Sr4Rh7P6 (Im-3m), (100) surface by ML-r2SCAN => work function 2.8 eV
amorphous Ta$_{0.7}$Al$_{0.3}$Sr$_{2.2}$/4H-SiC heterojunction by ML-r2SCAN with hybrid band edges (remark: a learned potential made the glass; this method failed a lab check) => conduction band lineup (Ta$_{0.7}$Al$_{0.3}$Sr$_{2.2}$ measured from 4H-SiC) -0.1 eV
silver antimonate/CaZr$_{0.75}$Hf$_{0.25}$O$_{3}$ on NdScO$_{3}$(001) by an ML model of a dielectric-dependent hybrid + SOC (remark: this method failed a lab check) => conduction band lineup (CaZr$_{0.75}$Hf$_{0.25}$O$_{3}$ measured from AgSbO$_{3}$) 3.9 eV
SrPt$_{2}$Au$_{4}$ (I4/mmm, No. 139), neutral vacant Sr site, at the Sr-rich extreme by ML-r2SCAN => defect formation energy 3.8 eV
Ti$_{2}$InPb (P4/mmm, No. 123), neutral vacant In site, at the In-rich extreme by ML-r2SCAN => defect formation energy 1.7 eV
Mg$_{3}$Se$_{2}$S (Cc, No. 9) by ML-r2SCAN and r2SCAN+rVV10 => static ε$_{r}$ 6.5
In0.25Ga0.75As0.625P0.375/Hg0.5625Zn0.4375S0.9375Te0.0625 on GaAs(001) by ML-HSE06 + SOC (remark: this method failed a lab check) => valence band lineup (In$_{0.25}$Ga$_{0.75}$As$_{0.625}$P$_{0.375}$ measured from Hg$_{0.5625}$Zn$_{0.4375}$S$_{0.9375}$Te$_{0.0625}$) 0.6 eV
1L hafnium disulfide/antimony(0001) interface by ML-r2SCAN+rVV10 => W$_{ad}$ (unrelaxed) 0.3 J/m2
glassy Fe$_{60}$N$_{23}$Si$_{17}$ by ML-r2SCAN (remark: a learned potential made the glass) => formation energy E$_{f}$ 0.0 eV atom⁻¹
Fm-3m KF(100) on Fm-3m PbSe(110) by ML-r2SCAN+rVV10 with HSE06 band edges => valence band lineup (KF measured from PbSe) -4.4 eV
Tm$_{3}$MnGaFe$_{4}$Te$_{2}$O$_{17}$ (Cmcm, No. 63) by ML-r2SCAN+U => enthalpy of formation -2.3 eV atom⁻¹
Mn$_{2}$Bi (I4/mmm, No. 139) by ML-r2SCAN+rVV10 => predicted energy band gap 0.0 eV
strontium metaphosphate (10$\bar{1}$1) (P$\bar{3}$1m, No. 162) by ML-r2SCAN => surface energy γ 0.5 J/m2
WCo (Cmmm), Co and W on each other's sites, charge: 0 by ML-r2SCAN => swap energy ΔE$_{swap}$ for two nearby atoms 1.1 eV
InGaAs (25% In)/HgCdS (25% Hg) on InP(001) by ML-HSE06 + SOC (remark: this method failed a lab check) => valence band lineup (In$_{0.25}$Ga$_{0.75}$As measured from Hg$_{0.25}$Cd$_{0.75}$S) 1.2 eV
La0.5Y0.5ScO3/Ca0.5Pb0.5ZrO3 on SrTiO3(001) by an ML model of a dielectric-dependent hybrid + SOC (remark: this method failed a lab check) => valence band lineup (La$_{0.5}$Y$_{0.5}$ScO$_{3}$ measured from Ca$_{0.5}$Pb$_{0.5}$ZrO$_{3}$) -1.1 eV
ScTi2N3 (P-3m1) by ML-r2SCAN => ρ(300 K) 25 uOhm cm
Au$_{7}$B$_{3}$ (131) (Fmmm, No. 69) by ML-RPBE => surface energy γ 0.5 J/m2
tantalum disilicide in contact with diamond(111) by ML-r2SCAN => specific interface energy γ$_{i}$ 3.6 J/m2
thallium(0001) on a niobium disilicide (11$\bar{2}$1) (C40 type) substrate by ML-r2SCAN+rVV10 (remark: this method failed a lab check) => work of separation W$_{sep}$ 1.4 J/m2
KInTe$_{2}$ (Cm, No. 8), K interstitial by ML-HSE06 (remark: further charges may be stable) => (+1/0) thermodynamic transition level above the valence band edge 1.6 eV
Au$_{6}$WSb$_{2}$ (0001) (P$\bar{6}$2m, No. 189) by ML-r2SCAN => surface energy γ 0.6 J/m2
magnesium boron nitride (P6$_{3}$/mmc, No. 194), Be substitutional on B, at the chemical potential limit most favorable to the defect by ML-r2SCAN with HSE06 band edges (remark: further charges may be stable) => formation energy with the Fermi level at midgap 1.3 eV
1L tin disulfide/tungsten disilicide (110) interface by ML-r2SCAN+rVV10 with HSE06 band edges (remark: this method failed a lab check) => n-SBH 0.4 eV
orthorhombic V$_{2}$B$_{3}$(111) contact on monoclinic CaGa$_{4}$O$_{7}$(100) by ML-r2SCAN+rVV10 with HSE06 band edges (remark: this method failed a lab check) => n-SBH 1.1 eV
Be$_{3}$Al$_{4}$Ga$_{2}$Se$_{12}$ (Cc, No. 9) by ML-r2SCAN => ε$_{elec}$ from r2SCAN 5.9
calcium metatantalate (P4$_{2}$/mnm, No. 136) by ML-r2SCAN+U => mean linear CTE at 300 K 5 ×10⁻⁶ K⁻¹
bilayer PbAs2Te4 by ML-r2SCAN+rVV10 (remark: this method failed a lab check) => ideal work of separation 0.34 J/m2
Sr$_{3}$CaAs$_{2}$O$_{9}$ (P2$_{1}$/c, No. 14) by ML-r2SCAN => predicted energy band gap 4.6 eV
SmPdZn$_{2}$ (010) (Cmcm, No. 63) by ML-RPBE => E$_{ads}$(H) from RPBE -0.2 eV
1L zirconium triselenide/gold(111) interface by ML-r2SCAN+rVV10 => W$_{ad}$ (unrelaxed) 0.9 J/m2
Y$_{2}$Pd$_{2}$Al (Fdd2, No. 43), Va$_\text{Y}$ migration, path: the easiest by ML-r2SCAN on a learned potential's paths => activation energy for migration 0.9 eV